Learned estimates of DFT results for real and hypothetical materials (not calculations):

According to ML-r2SCAN+rVV10, amorphous Te52La24Ga24 oxide (remark: a learned potential made the glass) has a mass density (ρ) of 5.5 g/cc. At the ML-r2SCAN level, a-Sr0.39Si0.25Ti0.21Ta0.15O1.69 (remark: a learned potential made the glass) shows a ΔE_f of -3.2 eV/atom. At the ML-r2SCAN+rVV10 level, amorphous zirconium silicon hafnium yttrium oxynitride (Si/(Zr+Si+Hf+Y) = 0.25, Hf/(Zr+Si+Hf+Y) = 0.23, Y/(Zr+Si+Hf+Y) = 0.22, N/(N+O) = 0.3) (remark: a learned potential made the glass) shows a mass density (ρ) of 5.9 g/cc. According to ML-r2SCAN, trigonal Al2Mn3S4Se8TiV3 (space group P3m1) has a shear modulus G of 27 GPa.